Compound; Functional; Remark; Electron barrier from the first layer into the second [eV]
Hg0.1875Zn0.625Cd0.1875S0.4375Se0.5625/In0.375Al0.625P on GaAs(001); ML-HSE06 with spin–orbit coupling; this method failed a lab check; 0.5